Estimates for ideal, clean interfaces

MoO2 (100) (tugarinovite structure)–Zn (0001) interface
functional: estimated r²SCAN+rVV10
remark: this method has passed no lab check, and failed one on pairs that react
ideal work of separation: 0.76 J/m²

hexagonal ZnO (0001)A covered by CrVO4-type InVO4 (010)
functional: estimated r²SCAN+rVV10
ideal work of separation: 1.78 J/m²

cubic MgAg (110) covered by CuAu-type NbIr (100)
functional: estimated r²SCAN+rVV10
ideal work of separation: 3.35 J/m²

trigonal SnS2 (0001) covered by WC-type ZrTe (11-20)
functional: estimated r²SCAN+rVV10
remark: this method failed a lab check: work of separation
ideal work of separation: 1.28 J/m²

orthorhombic Y3TaO7 (100) covered by monoclinic Hf2Te (100)
functional: estimated r²SCAN+rVV10
remark: this method failed a lab check: work of separation
ideal work of separation: 1.84 J/m²

I41/amd WB(001) on Pbcn W2C(111)
functional: estimated r²SCAN+rVV10
ideal work of separation: 4.27 J/m²

fcc Cu (110) covered by body-centered cubic Mo (111)
functional: estimated r²SCAN+rVV10
ideal work of separation: 3.83 J/m²

Pm-3m NdCd(100) on P63/mmc Tb(0001)
functional: estimated r²SCAN+rVV10
ideal work of separation: 2.45 J/m²

Pm-3m YAg(111) on P63/mmc Tc(0001)
functional: estimated r²SCAN+rVV10
ideal work of separation: 3.14 J/m²

R-3m B13C2(01-15) on P21/m Ir4Si5(001)
functional: estimated r²SCAN+rVV10
ideal work of separation: 2.86 J/m²

Ni(001) on SnO2-ended BaSnO3(001) (cubic perovskite structure)
functional: estimated r²SCAN+rVV10
remark: this method failed a lab check: a work of adhesion's change between two substrates
ideal work of separation: 2.27 J/m²

monoclinic SrBi2O4 (100) covered by NaCl-type InTe (100)
functional: estimated r²SCAN+rVV10
remark: this method failed a lab check: work of separation
ideal work of separation: 0.32 J/m²

YB6 (111) (calcium hexaboride structure)–RuAl (110) interface
functional: estimated r²SCAN+rVV10
remark: this method has passed no lab check, and failed one on pairs that react
ideal work of separation: 2.89 J/m²

C2/m Sr2Ru3O10(10-1) on Pm-3m ZrIr3(110)
functional: estimated r²SCAN+rVV10
ideal work of separation: 4.04 J/m²

cubic Fe (110) covered by CsCl-type PrMg (100)
functional: estimated r²SCAN+rVV10
ideal work of separation: 3.16 J/m²

rhombohedral NaBiO3 (0001) covered by monoclinic Pt3Si (110)
functional: estimated r²SCAN+rVV10
remark: this method failed a lab check: work of separation
ideal work of separation: 2 J/m²

P63/mmc PtSb(10-11) on Pm-3m ThTe(110)
functional: estimated r²SCAN+rVV10
ideal work of separation: 2.43 J/m²

tetragonal TaO2 (110) covered by face-centered cubic Au (110)
functional: estimated r²SCAN+rVV10
ideal work of separation: 1.5 J/m²

hexagonal Pd2Ge (10-10) covered by tetragonal VNi3 (001)
functional: estimated r²SCAN+rVV10
ideal work of separation: 4.18 J/m²

CsCl-type TbMg (100) covered by C49 ZrSi2 (021)
functional: estimated r²SCAN+rVV10
ideal work of separation: 2.77 J/m²

P63/mmc Hf(0001) on R-3m Ba3P2O8(0001)
functional: estimated r²SCAN+rVV10
remark: this method failed a lab check: work of separation
ideal work of separation: 0.63 J/m²

NiGe (210) (MnP structure)–CuPd (110) interface
functional: estimated r²SCAN+rVV10
remark: this method has passed no lab check, and failed one on pairs that react
ideal work of separation: 2.96 J/m²

rhombohedral Ca2Pt3O8 (0001) covered by orthorhombic TaNi3 (010)
functional: estimated r²SCAN+rVV10
remark: this method failed a lab check: work of separation
ideal work of separation: 3.33 J/m²

cubic Si (100) covered by cubic RbH (100)
functional: estimated r²SCAN+rVV10
ideal work of separation: 0.76 J/m²

P63/mmc Co(10-10) on Pnma NiSi(001)
functional: estimated r²SCAN+rVV10
ideal work of separation: 3.5 J/m²

hexagonal MoS2 (0001) covered by triclinic Mg2V2O7 (001)
functional: estimated r²SCAN+rVV10
ideal work of separation: 0.3 J/m²

face-centered cubic Pt (111) covered by tetragonal Hf3Si2 (110)
functional: estimated r²SCAN+rVV10
ideal work of separation: 6.26 J/m²

body-centered cubic Ra (100) covered by perovskite Ti3AlN (100)
functional: estimated r²SCAN+rVV10
ideal work of separation: 0.91 J/m²

cubic MgRh2O4 (100) covered by tetragonal Mo2N (001)
functional: estimated r²SCAN+rVV10
remark: this method failed a lab check: work of separation
ideal work of separation: 3.5 J/m²

cubic BaF2 (110) covered by cubic AuZn (110)
functional: estimated r²SCAN+rVV10
remark: this method failed a lab check: work of separation
ideal work of separation: 0.63 J/m²

Pu2C3-type Y2C3 (100) covered by cubic TbHg (100)
functional: estimated r²SCAN+rVV10
ideal work of separation: 2.8 J/m²

OsO2 (101) (rutile structure)–CuZn (110) interface
functional: estimated r²SCAN+rVV10
remark: this method has passed no lab check, and failed one on pairs that react
ideal work of separation: 1.89 J/m²